ML estimates (not simulated directly):

Crystal; Theory; Remark; Result
SiGe (Ge fraction 0.78125)/SiGe (Ge fraction 0.65625) heterojunction on GaP0.75Sb0.25(001); ML-HSE06 + SOC; this method failed a lab check; electron barrier from Si0.21875Ge0.78125 into Si0.34375Ge0.65625 -0.11 eV
InAlAs (In fraction 0.5625)/Zn0.875Mg0.125S0.3125Se0.6875 heterojunction on GaSb(110); ML-HSE06 + SOC; this method failed a lab check; electron barrier from In0.5625Al0.4375As into Zn0.875Mg0.125S0.3125Se0.6875 0.02 eV